Sr2SiSe4 (Ama2) was studied in ML-r2SCAN+rVV10, where its hole mass equals 1.44 m0.
monolayer Bi2Te3 on Sn(101) was studied in ML-r2SCAN+rVV10 with HSE06 band edges (remark: this method failed a lab check), where its Ec − EF at the interface equals -0.65 eV.
Mg substituting for Al in trigonal AlInF₆ (P312) (in the growth regime where the defect forms most readily) was studied in ML-r2SCAN with HSE06 band edges (remark: further charges may be stable), where its formation energy ΔEf with the Fermi level at the center of the bandgap equals 0.21 eV.
Al(111) on TiC(001) (rock salt structure) was studied in ML-r2SCAN+rVV10 (remark: this method failed a lab check), where its ideal work of separation (W_sep) equals 2.14 J/m^2.
Within ML-r2SCAN, quasi-harmonic to first order, tetragonal Cu₃Pd₄Ni (P4/mmm) is found to have an average linear CTE at 300 K (r2SCAN) of 13.5 ×10⁻⁶ K⁻¹.
Within ML-r2SCAN with HSE06 band edges, TaB/Si(001) (remark: this method failed a lab check) is found to have an Ec − EF at the interface of 0.48 eV.
NaH (Fm-3m) was studied in ML-r2SCAN, where its static dielectric constant ε0 equals 7.4.
Within ML-r2SCAN, AlHf2SiN5 (P2/c) is found to have a predicted bandgap of 1.55 eV.
Within ML-r2SCAN, the (0001) face of hexagonal IrNb₂C (P6₃/mmc) is found to have a γ_surf of 2.41 J/m^2.
Within ML-r2SCAN+rVV10, the Re(0001)/Pd-terminated PdCoO₂(0001) interface (remark: this method failed a lab check) is found to have an ideal work of separation (W_sep) of 5.47 J/m^2.
triclinic C₁₈H₁₂N₂O₄ (P-1) was studied in ML-r2SCAN+rVV10, where its hole mass equals 6.2 m0.
The (1 1 2) face of tetragonal lutetium orthoniobate (I4₁/a) (from the bulk band edges) was studied in ML-HSE06, where its VBM depth below vacuum equals 8.52 eV.
Within ML-r2SCAN, Sr5Mg2In3Hg3Au2 (C2/m) is found to have a formation energy from the elements of -0.57 eV/atom.
Within ML-r2SCAN, Cr at infinite dilution in face-centered cubic gold is found to have an E_sol relative to the pure solute element of -0.25 eV.
monoclinic Rb₂MgHfP₂O₁₂S (Cc) was studied in ML-PBE0, where its electronic contribution to the dielectric constant equals 2.40.
The (0001) surface of SrInGeH (P3m1) was studied in ML-r2SCAN, where its γ_surf equals 0.69 J/m^2.